Output of a DFT surrogate for known or invented materials (not first-principles results)

[ML-r2SCAN meta-GGA] Y12ZrP2Pt3 (space group R3, rhombohedral): formation energy from the elements = -0.8 eV atom⁻¹
[ML-r2SCAN meta-GGA] Cs3BSe3 (space group R-3c), (01-12) surface: ionization energy = 3.6 eV